Estimates for ideal, clean interfaces

formula  functional  remark  work of separation (WoS) [J/m2]
Ni3Sn4(001)/ScPt3(100) stack  ML-r2SCAN+rVV10  -  3.7
YAg(111)/AuSn(0001) stack  ML-r2SCAN+rVV10  -  3.3
TaNi3(010)/KYS2(10-14) stack  ML-r2SCAN+rVV10  this method failed a lab check: work of separation  1.9
Fm-3m InTe(100) on Fd-3m Pd13Te3(100)  ML-r2SCAN+rVV10  -  2